Calculated results with some random noise added

Crystal, System, Theory, Hopping barrier for long-range diffusion (in all three dimensions) [eV]
W, "F interstitial, bcc", approximate r2SCAN, 0.4